AlRuO3 (space group C2/m) by ML-r2SCAN → vib. free energy (1000 K) -141 meV atom⁻¹
Cs6Bi2PtO7 (space group P21) by ML-r2SCAN+rVV10 → vib. free energy (1000 K) -446 meV atom⁻¹
YRbOS (space group P4bm) by ML-r2SCAN → vib. free energy (1000 K) -374 meV atom⁻¹
Rb4Mo4AsPO19 (space group Pna21) by ML-r2SCAN → vib. free energy (1000 K) -250 meV atom⁻¹
zircon-type PrVO4 by ML-r2SCAN → vib. free energy (1000 K) -221 meV atom⁻¹
CuBe5 (space group F-43m) by ML-r2SCAN → vib. free energy (1000 K) -138 meV atom⁻¹
Na2MoO2F4 (space group P21/c) by ML-r2SCAN → vib. free energy (1000 K) -281 meV atom⁻¹
UNi2WO8 (space group Imma) by ML-r2SCAN+U → vib. free energy (1000 K) -224 meV atom⁻¹
AlSiTe (space group P21/c) by ML-r2SCAN → vib. free energy (1000 K) -347 meV atom⁻¹
BaFe3Ag2F13 (space group Cm) by ML-r2SCAN+U → vib. free energy (1000 K) -333 meV atom⁻¹
RbNbSe2 (space group P63/mmc) by ML-r2SCAN → vib. free energy (1000 K) -411 meV atom⁻¹
Pb2O3 (space group P21/c) by ML-r2SCAN → vib. free energy (1000 K) -337 meV atom⁻¹
GdScO2Te (space group Pnma) by ML-r2SCAN → vib. free energy (1000 K) -315 meV atom⁻¹
Sr2YAl2Cu3Se10 (space group C2) by ML-r2SCAN → vib. free energy (1000 K) -445 meV atom⁻¹
Ca2Fe3SeSO3 (space group Cc) by ML-r2SCAN → vib. free energy (1000 K) -305 meV atom⁻¹
La2SiO5 (space group C2/c) by ML-r2SCAN → vib. free energy (1000 K) -235 meV atom⁻¹
Ca2MgCoGe4O12 (space group C2) by ML-r2SCAN+U → vib. free energy (1000 K) -197 meV atom⁻¹
HoNbGe (space group P4/nmm) by ML-r2SCAN → vib. free energy (1000 K) -414 meV atom⁻¹
BTe2As2 (space group Cc) by ML-r2SCAN → vib. free energy (1000 K) -403 meV atom⁻¹
K2Ga2S7 (space group C2/c) by ML-r2SCAN → vib. free energy (1000 K) -373 meV atom⁻¹
KAuBi (space group Pmma) by ML-r2SCAN+rVV10 → vib. free energy (1000 K) -595 meV atom⁻¹
SrSe2 (space group C2/c) by ML-r2SCAN+rVV10 → vib. free energy (1000 K) -486 meV atom⁻¹
PO3 (space group C2/m) by ML-r2SCAN+rVV10 → vib. free energy (1000 K) -129 meV atom⁻¹
LiTcO4 (space group I41/a) by ML-r2SCAN → vib. free energy (1000 K) -222 meV atom⁻¹
ZrBr3 (space group P63/mcm) by ML-r2SCAN+U+rVV10 → vib. free energy (1000 K) -476 meV atom⁻¹
BaScCrO4 (space group P2) by ML-r2SCAN+U → vib. free energy (1000 K) -229 meV atom⁻¹
Ta4BSe8 (space group R3m) by ML-r2SCAN+rVV10 → vib. free energy (1000 K) -366 meV atom⁻¹
Sc3Zn3N (space group Fd-3m) by ML-r2SCAN → vib. free energy (1000 K) -324 meV atom⁻¹
RbZnAs (space group P4/nmm) by ML-r2SCAN+rVV10 → vib. free energy (1000 K) -492 meV atom⁻¹
SrCaTi2N4 (space group P4mm) by ML-r2SCAN → vib. free energy (1000 K) -222 meV atom⁻¹
SrCa2CuCl8 (space group P-1) by ML-r2SCAN → vib. free energy (1000 K) -423 meV atom⁻¹
C4H3Cl2NS (space group P21/c) by ML-r2SCAN+rVV10 → vib. free energy (1000 K) -64 meV atom⁻¹